Compound; Space group; Case; Functional; Remark; Result
tin lead carbide Sn3PbC4; R3c; -; ML-HSE06; -; formation energy from the elements 0.26 eV/atom
K18GeTe3S10; C2; -; ML-r2SCAN; -; high-frequency dielectric constant 3.61
InSb(110) [F-43m] deposited on Zn2SnO4(100) [Imma] [spinel (110)]; -; -; ML-r2SCAN+rVV10 with HSE06 band edges; -; ΔEv (InSb relative to Zn2SnO4) 2.48 eV
ordered K0.6Rb0.4BTe2; Fdd2; (0 0 1) facet, from the bulk band edges; ML-r2SCAN+rVV10; -; ionization potential 4.61 eV
La2AgGeSe5; Cmc21; -; ML-r2SCAN+rVV10; -; shear modulus 25.8 GPa
monolayer α-In2Se3 (tetrahedral In down) on VSe2; -; -; ML-r2SCAN+rVV10 with HSE06 band edges; this method failed a lab check; Schottky barrier to the conduction band 1.12 eV
intermetallic MgGa3Co2; C2/m; -; ML-r2SCAN; -; formation energy from the elements -0.10 eV/atom
silver platinum iridium sulfide Ag15Pt2Ir15S32; P2/m; -; ML-r2SCANh; -; static εr 12.5
NiAl(110) [Pm-3m]/Ba2NF(10-14) [R-3m]; -; -; ML-r2SCAN+rVV10; this method failed a lab check; work of separation W_sep 1.37 J/m2
NdP2; P43212; (102) surface, from the bulk band edges; ML-r2SCAN; 4f levels left out; ionization potential 4.41 eV
SrAg2SnSe4; I222; (001) surface, from the bulk band edges; ML-HSE06; -; ionization potential 4.83 eV
F-43m InAs(110) on Pnma LaYO3(100); -; -; ML-r2SCAN+rVV10; this method failed a lab check; work of separation W_sep 1.18 J/m2
intermetallic La4Pt3Zn; Pmm2; -; ML-r2SCAN; -; formation energy from the elements -1.03 eV/atom
Li18Hf3Mg6Te2O27; P1; -; ML-r2SCAN; -; shear modulus 71 GPa
Al2O3(0001) [R-3c] deposited on TaBO4(100) [I41/amd], fit 2; -; -; ML-r2SCAN+rVV10 with HSE06 band edges; -; ΔEv (Al2O3 relative to TaBO4) 1.02 eV
PtCOI2; P-3; -; ML-r2SCAN+rVV10; -; predicted band-gap energy 1.03 eV
bromine in titanium at 400 K; -; -; ML-r2SCAN; -; ΔG_seg at grain boundaries -0.58 eV
palladium bismuth arsenide Pd8BiAs2; P-1; -; ML-r2SCAN; -; predicted band-gap energy 0.00 eV
In0.0625Al0.8125Ga0.125N/In0.0625Al0.375Ga0.5625N on GaN(10−10); -; -; ML-HSE06 + SOC; this method failed a lab check; ΔEc (In0.0625Al0.375Ga0.5625N relative to In0.0625Al0.8125Ga0.125N) -0.46 eV
Cs4Rb12VP7Au8; Pm; -; ML-r2SCAN+rVV10; -; electron effective mass 0.76 m_0
Eu3SnO; Pm-3m; -; ML-r2SCAN; -; formation energy from the elements -1.73 eV/atom
ordered AuIn0.8Ga0.2; P1; -; ML-r2SCAN; -; formation energy from the elements -0.19 eV/atom
junction between AlGaN (Al content 68.75%) and InAlN (In content 12.5%) on a (0001) AlN substrate; -; -; ML-HSE06 + SOC; this method failed a lab check; ΔEv (Al0.6875Ga0.3125N relative to In0.125Al0.875N) -0.14 eV
intermetallic Y4Ru3Au; P4/mmm; (0 0 1) facet; an ML model of the study of adsorption in HSE06 (starting from r2SCAN's structures); -; E_ads of CO (HSE06) -2.48 eV